Estimates for ideal, clean interfaces

With surrogate r2SCAN+rVV10, we obtain for Nb₃S₄(101̄0) on Li₃Sb(110) (remark: this method failed a lab check: work of separation) a work per unit area to separate the interface into two free surfaces of 1.22 J m-2.
Calculations on La₄Ti₃O₁₂(101̄4) on Cu₂ZnSnS₄(100) with surrogate r2SCAN+rVV10 yield a work per unit area to separate the interface into two free surfaces of 1.18 J m-2.
Calculations on Fm-3m Co2MnGe(111) on Pm-3m FeCo(110) with surrogate r2SCAN+rVV10 yield a work per unit area to separate the interface into two free surfaces of 4.61 J m-2.
Calculations on Tb(101̄1) on LiGa(111) with surrogate r2SCAN+rVV10 yield a work per unit area to separate the interface into two free surfaces of 1.74 J m-2.
Calculations on NbB₂(112̄0) on Cr₃C(001) with surrogate r2SCAN+rVV10 yield a work per unit area to separate the interface into two free surfaces of 5.88 J m-2.
With surrogate r2SCAN+rVV10, we obtain for I4/mcm Mo5Ge3(110) on Imm2 Cu2GeTe3(121) a work per unit area to separate the interface into two free surfaces of 2.42 J m-2.
Calculations on Ba₂CaWO₆(110) on KF(100) with surrogate r2SCAN+rVV10 yield a work per unit area to separate the interface into two free surfaces of 0.57 J m-2.
With surrogate r2SCAN+rVV10, we obtain for Al(100) on Co₂MnAl(111) a work per unit area to separate the interface into two free surfaces of 4.23 J m-2.
With surrogate r2SCAN+rVV10, we obtain for Fm-3m Ag(111) on P21/m HfS3(001) (remark: this method failed a lab check: work of separation) a work per unit area to separate the interface into two free surfaces of 0.67 J m-2.
With surrogate r2SCAN+rVV10, we obtain for CaSe(100) on SrN₆(001) a work per unit area to separate the interface into two free surfaces of 0.45 J m-2.
Calculations on Lu(101̄1) on fcc Co(100) with surrogate r2SCAN+rVV10 yield a work per unit area to separate the interface into two free surfaces of 3.77 J m-2.
With surrogate r2SCAN+rVV10, we obtain for RbAlF₄(100) on Sr₂Si(010) a work per unit area to separate the interface into two free surfaces of 0.64 J m-2.
Calculations on BaMoO₃(111) on LaPt₂(111) with surrogate r2SCAN+rVV10 yield a work per unit area to separate the interface into two free surfaces of 4.15 J m-2.
With surrogate r2SCAN+rVV10, we obtain for MgSe(100) on Cu₂CdGeTe₄(001) a work per unit area to separate the interface into two free surfaces of 0.38 J m-2.
Calculations on P42/mmc PtS(101) on Fm-3m SnTe(100) with surrogate r2SCAN+rVV10 yield a work per unit area to separate the interface into two free surfaces of 1.04 J m-2.
Calculations on ZrSi(010) on KN₃(001) with surrogate r2SCAN+rVV10 (remark: this method failed a lab check: work of separation) yield a work per unit area to separate the interface into two free surfaces of 0.8 J m-2.
With surrogate r2SCAN+rVV10, we obtain for I4/mmm Pt2Si(101) on Cmcm ScGe(001) a work per unit area to separate the interface into two free surfaces of 2.66 J m-2.
With surrogate r2SCAN+rVV10, we obtain for Fm-3m Al(110) on R-3m RbHoSe2(10-11) (remark: this method failed a lab check: work of separation) a work per unit area to separate the interface into two free surfaces of 0.58 J m-2.
Calculations on the Pb(111)/MgO(001) (rock salt type) interface with surrogate r2SCAN+rVV10 (remark: this method failed a lab check: a work of adhesion's change between two substrates) yield a reversible work per unit area to separate the interface into two free surfaces of 0.43 J m-2.
Calculations on WC(101̄0) on YGe(001) with surrogate r2SCAN+rVV10 yield a work per unit area to separate the interface into two free surfaces of 2.73 J m-2.
With surrogate r2SCAN+rVV10, we obtain for Rh(111) on CdAs₂O₆(101̄1) (remark: this method failed a lab check: work of separation) a work per unit area to separate the interface into two free surfaces of 1.57 J m-2.
With surrogate r2SCAN+rVV10, we obtain for Ti₂GaC(0001) on BaF₂(111) (remark: this method failed a lab check: work of separation) a work per unit area to separate the interface into two free surfaces of 0.97 J m-2.
Calculations on F-43m TiCoSb(110) on P2/c MgWO4(110) with surrogate r2SCAN+rVV10 yield a work per unit area to separate the interface into two free surfaces of 0.98 J m-2.
With surrogate r2SCAN+rVV10, we obtain for P63/mmc Mg(10-11) on P63/mmc Zr2N2S(0001) (remark: this method failed a lab check: work of separation) a work per unit area to separate the interface into two free surfaces of 1.34 J m-2.
With surrogate r2SCAN+rVV10, we obtain for NbB(001) on Nb₃B₂(110) a work per unit area to separate the interface into two free surfaces of 5.74 J m-2.
With surrogate r2SCAN+rVV10, we obtain for Pt₂Si₃(101̄0) on Li₃N(112̄0) (remark: this method failed a lab check: work of separation) a work per unit area to separate the interface into two free surfaces of 2.59 J m-2.
With surrogate r2SCAN+rVV10, we obtain for P6/mmm LaCu2(0001) on F-43m ZnS(111)B (remark: this method failed a lab check: work of separation) a work per unit area to separate the interface into two free surfaces of 1.84 J m-2.
Calculations on InGaAs₂(001) [zincblende (100)] on Rb₂HgO₂(001) with surrogate r2SCAN+rVV10 yield a work per unit area to separate the interface into two free surfaces of 0.6 J m-2.
With surrogate r2SCAN+rVV10, we obtain for the K(110)/NbN(110) (rock salt type) interface (remark: this method has passed no lab check, and failed one on pairs that react) a reversible work per unit area to separate the interface into two free surfaces of 1.21 J m-2.
Calculations on V₅Si₃(110) on Na₂Se(111) with surrogate r2SCAN+rVV10 (remark: this method failed a lab check: work of separation) yield a work per unit area to separate the interface into two free surfaces of 0.82 J m-2.
Calculations on Ho(101̄0) on TbHg(110) with surrogate r2SCAN+rVV10 yield a work per unit area to separate the interface into two free surfaces of 2.29 J m-2.
With surrogate r2SCAN+rVV10, we obtain for TiSi₂(010) (Cmcm) on HfIr₃(100) a work per unit area to separate the interface into two free surfaces of 5.56 J m-2.